Crystal, Symmetry, System, Functional, Remark, Transition level above valence band (+1/0) [eV]
KBaYSi₂O₇, P2₁/c, point defect Zr(Y), ML-r²SCAN with HSE06 band edges, further charges may be stable, 5.67
Pb4ZrTi3O12, I4mm, Ge on Zr's site, ML-r²SCAN with HSE06 band edges, further charges may be stable, 0.05
Sr₂MgAgSF₅, P1̄, point defect V(F), ML-hybrid DFT (HSE06), further charges may be stable, 2.65
Sn3GeO8, Immm, interstitial Sn, ML-r²SCAN with HSE06 band edges, further charges may be stable, 2.87
MgGeTe₂, "R-3m, no. 166", substitutional samarium on the germanium site, ML-hybrid DFT (HSE06), further charges may be stable; 4f levels left out, 0.59
AgMgZnSiTe4, I-4, Zn on Mg's site, ML-r²SCAN+rVV10 with HSE06 band edges, further charges may be stable, 0.01
ZnAl₂GeN₄, I4̄2m, point defect V(N), ML-DD-RSH-CAM, further charges may be stable, 4.06
Zn6GeSi2Se12, I-42m, F on Se's site, ML-hybrid DFT (HSE06), further charges may be stable, 1.37
BaS, Fm-3m, Sb on S's site, ML-DD-RSH-CAM, further charges may be stable, 1.43
Cs₂Pd₃S₄, P6₃/mmc, point defect Liᵢ, ML-hybrid DFT (HSE06), further charges may be stable, 1.87
ordered Mg₀.₂Zn₀.₈O, I4̄m2, point defect In(Mg), ML-r²SCAN with HSE06 band edges, further charges may be stable, 2.85
HgBeSe₂, I4̄2d, point defect Al(Be), ML-DD-RSH-CAM, further charges may be stable, 2.24